Machine-learning estimates, not calculations

P6/mmm CoSn(20-21) on Im-3m V(110) by ML-r2SCAN+rVV10 -> work of separation (WoS) 4.01 J m-2
Pm-3m SmRh(110) on P3121 AlAsO4(10-12) by ML-r2SCAN+rVV10 (remark: this method failed a lab check: work of separation) -> work of separation (WoS) 2.89 J m-2
Pm-3m BaSnO3(110) on Pnma GdAlO3(100) by ML-r2SCAN+rVV10 -> work of separation (WoS) 2.06 J m-2
ferroelectric orthorhombic HfO2(100) covered by TaN(10-10) [P-62m] by ML-r2SCAN+rVV10 (remark: this method failed a lab check: work of separation) -> work of separation (WoS) 2.99 J m-2
λ-LaBO3(100) covered by orthorhombic LaRh(010) by ML-r2SCAN+rVV10 (remark: this method failed a lab check: work of separation) -> work of separation (WoS) 1.15 J m-2
pyrochlore Gd2Ti2O7(110) covered by cubic LaNi2(110) by ML-r2SCAN+rVV10 (remark: this method failed a lab check: work of separation) -> work of separation (WoS) 1.78 J m-2
hexagonal PdTe(10-10) covered by hexagonal Ta4AlC3(0001) by ML-r2SCAN+rVV10 -> work of separation (WoS) 3.08 J m-2
hexagonal Ru(0001) covered by hexagonal La10Si8O3(10-10) by ML-r2SCAN+rVV10 -> work of separation (WoS) 3.37 J m-2
Pna21 ZnCl2(100) on Fm-3m PbS(111) by ML-r2SCAN+rVV10 -> work of separation (WoS) 0.31 J m-2
hexagonal MoS2(0001) covered by cubic TiIr3(111) by ML-r2SCAN+rVV10 (remark: this method failed a lab check: work of separation) -> work of separation (WoS) 1.93 J m-2
P-31m Ta2N(10-10) on Pm-3m FeRh(110) by ML-r2SCAN+rVV10 -> work of separation (WoS) 3.77 J m-2
A15 Nb3Au(100) covered by hexagonal NbAu2(10-11) by ML-r2SCAN+rVV10 -> work of separation (WoS) 3.66 J m-2
trigonal PtSe2(0001) covered by fcc Cu(110) by ML-r2SCAN+rVV10 -> work of separation (WoS) 1.35 J m-2
rhombohedral SrCN2(01-12) covered by cubic GaAs(110) by ML-r2SCAN+rVV10 -> work of separation (WoS) 0.91 J m-2
hexagonal ZrB2(10-11) covered by hexagonal Ta2GaC(0001) by ML-r2SCAN+rVV10 -> work of separation (WoS) 4.51 J m-2
rhombohedral RbDyO2(0001) covered by tetragonal Ti2N(111) by ML-r2SCAN+rVV10 (remark: this method failed a lab check: work of separation) -> work of separation (WoS) 0.46 J m-2